Read every value below as a machine-learned estimate of what the stated method would give, not as a calculation or measurement. Some random noise has been added.

Our estimated r2SCAN+rVV10 estimate of the work of adhesion (energy per area to part the interface into relaxed surfaces, leaving the impurity where the energy is lower) for TiN(001) in contact with Ta-ended 211 MAX-type Ta2AlC(0001) across an interface containing C at a coverage of 0.41 ML (remark: this method has passed no lab check, and failed one on pairs that react) is about 1.9 J/m2.
The entry for the Rh(111)/Ga2O3(100) (β-gallia structure) boundary decorated with 7.6e14 N atoms per square centimetre (remark: this method failed a lab check: a work of adhesion's change between two substrates) records the estimated r2SCAN+rVV10 work of separation (relaxed separated slabs minus the joined interface, per unit area, with the impurity on its preferred side) as 0.7 J/m2.
Note that the estimated r2SCAN relaxed work of adhesion for Os(0001) on C-ended WC(0001) (tungsten carbide structure) with 3.4e14 atoms/cm² of Cl between them (remark: not checked against measurements) is 1.69 J/m².
For reference, the estimated HSE06 interstitial-to-cluster binding energy for a cluster of one Al substituted next to a vacancy in germanium after capturing a single Zn interstitial (remark: all defects neutral) is 3.6 eV.
Modelling a single Hf interstitial adjacent to Ru at an interstitial site in silicon with estimated HSE06, one finds that the neutral-state binding energy is 1.13 eV.
